Learned estimates of DFT results for materials that may not exist (not calculations)

[ML-r2SCAN] MgFO₂ (space group R3̄m): volumetric mass density = 2.92 g/cc
[ML-r2SCAN] InCu₄Mn (space group F4̄3m): volumetric mass density = 8.56 g/cc